Machine-learning estimates, not calculations

* tetragonal SnO(001)/cubic Cs<sub>2</sub>ZrCl<sub>6</sub>(100) interface: ML-r2SCAN+rVV10 work of interfacial separation 0.19 J/m²